Machine-learning estimates, not calculations

Crystal	Space group	Case	Method	Result
ferroelectric orthorhombic hafnium dioxide	-	defect pair of substitutional Be on the Hf site and substitutional W on the Hf site	surrogate HSE06	complex binding energy (Fermi level at the host's own trapped hole's level, positive means attraction) 0.35 eV
rock salt magnesium monoxide	-	defect pair of substitutional P on the O site and an interstitial H atom	ML-estimated HSE06	complex binding energy ((P_O–H_i)[-2] formed from P_O[-1] + H_i[-1], positive means attraction) -0.06 eV
α-quartz SiO2	P3221	F on O's site next to Y on Si's site	ML-HSE06	complex binding energy ((F_O–Y_Si)[0] formed from F_O[+1] + Y_Si[-1], positive means attraction) 2.81 eV
3C-carborundum	-	defect pair of a missing Si atom and an interstitial vanadium atom	surrogate HSE06	complex binding energy (neutral pair from neutral constituents, positive means attraction) 4.87 eV
β-Ga2O3	C2/m	Ge on Ga's site next to Sc on Ga's site	ML-HSE06	complex binding energy (neutral pair from neutral constituents, positive means attraction) 0.04 eV
wurtzite AlN	P63mc	vacancy of Al next to a vacancy of Al	estimated HSE06	complex binding energy ((V_Al–V_Al)[+2] formed from V_Al[+1] + V_Al[+1], positive means attraction) 0.52 eV
wurtzite gallium mononitride	-	defect pair of substitutional Be on the Ga site and substitutional Na on the Ga site	ML-predicted HSE06	complex binding energy (neutral pair from neutral constituents, positive means attraction) 1.23 eV
hexagonal lanthanum(III) oxide	-	defect pair of substitutional Sn on the La site and an O interstitial	estimated HSE06	complex binding energy (neutral pair from neutral constituents, positive means attraction) 1.8 eV
ZB gallium monoarsenide	-	defect pair of substitutional Ni on the Ga site and a missing Ga atom	estimated HSE06	complex binding energy ((Ni_Ga–V_Ga)[-2] formed from Ni_Ga[-1] + V_Ga[-1], positive means attraction) 0.05 eV
cubic yttrium(III) oxide	Ia-3	defect pair of substitutional N on the O site and substitutional S on the O site	surrogate HSE06	complex binding energy ((N_O–S_O)[-1] formed from N_O[-1] + S_O[0], positive means attraction) 0.12 eV
baddeleyite (zirconium oxide)	-	defect pair of substitutional Mg on the Zr site and an interstitial Cu atom	ML-estimated HSE06	complex binding energy ((Mg_Zr–Cu_i)[+2] formed from Mg_Zr[0] + Cu_i[+2], positive means attraction) 0.62 eV
alpha-aluminium oxide	-	defect pair of substitutional Cl on the O site and substitutional In on the Al site	ML-HSE06	complex binding energy ((Cl_O–In_Al)[-1] formed from Cl_O[+1] + In_Al[-2], positive means attraction) 1.83 eV
h-boron nitride	-	defect pair of a N-on-B antisite defect and an interstitial Li atom	ML-HSE06	complex binding energy ((N_B–Li_i)[0] formed from N_B[0] + Li_i[0], positive means attraction) 2.69 eV
β-Si3N4	P63/m	Sr on Si's site next to Ti on Si's site	ML-estimated HSE06	complex binding energy (neutral pair from neutral constituents, positive means attraction) 0.68 eV
HfZrO4	Pc	As on Hf's site next to Ge on Zr's site, an ordered alloy	ML-HSE06	complex binding energy (neutral pair from neutral constituents, positive means attraction) 0.3 eV